{"formula": "ZrP4Pd20Au3", "sg": "P-3, No. 147", "xc": "ML-r²SCAN", "resistivity–mean free path product along the worst axis [×10⁻¹⁶ Ω m²]": 29}